# Properties predicted by machine learning for known or invented materials

Calculations on NaWSbO6 (Imma) with ML-r2SCAN (remark: without LO-TO splitting) yield a top zone-centre optical mode of 960 cm-1.
Calculations on BeB2S4 (I-42m) with ML-r2SCAN (remark: without LO-TO splitting) yield a top zone-centre optical mode of 749 cm-1.
Calculations on UO2(SeO4) (uranyl selenate) (P21/c) with ML-PBEsol+U (remark: without LO-TO splitting) yield a top zone-centre optical mode of 1002 cm-1.
With ML-HSE06+D3, we obtain for Sb2AgSe2 (R-3m) (remark: without LO-TO splitting) a top zone-centre optical mode of 179 cm-1.
With ML-r2SCAN, we obtain for MnCo3PtS8 (Pmm2) (remark: without LO-TO splitting) a top zone-centre optical mode of 397 cm-1.
Calculations on KFeF4 (potassium tetrafluoroferrate(III)) (Pbcm) with ML-r²SCAN+U (remark: without LO-TO splitting) yield a top zone-centre optical mode of 595 cm-1.
With ML-PBEsol, we obtain for Na2Gd4O7 (P-3) (remark: without LO-TO splitting) a top zone-centre optical mode of 577 cm-1.
Calculations on Na2TlGdO4 (I-4m2) with ML-r²SCAN+U (remark: without LO-TO splitting) yield a top zone-centre optical mode of 461 cm-1.
Calculations on HgBeS2 (I-42d) with ML-r2SCAN (remark: without LO-TO splitting) yield a top zone-centre optical mode of 529 cm-1.
With ML-r²SCAN+U, we obtain for SrCr2F8 (I-42m) (remark: without LO-TO splitting) a top zone-centre optical mode of 643 cm-1.
Calculations on CsMn3O6 (C2/m) with ML-HSE06 (remark: without LO-TO splitting) yield a top zone-centre optical mode of 669 cm-1.
Calculations on MnRh3 (Pm-3m) with ML-r2SCAN (remark: without LO-TO splitting) yield a top zone-centre optical mode of 231 cm-1.
With ML-r²SCAN+U, we obtain for Cs2NiF6 (cesium hexafluoronickelate(IV)) (Fm-3m) (remark: without LO-TO splitting) a top zone-centre optical mode of 630 cm-1.
With ML-r2SCAN, we obtain for BiGa3O6 (P63/mmc) (remark: without LO-TO splitting) a top zone-centre optical mode of 752 cm-1.
Calculations on Cs2Tl8LuGa9Ge10O40 (P-4) with ML-HSE06 (remark: without LO-TO splitting) yield a top zone-centre optical mode of 916 cm-1.
With ML-r2SCAN, we obtain for NaErTe2 (R-3m) (remark: without LO-TO splitting) a top zone-centre optical mode of 163 cm-1.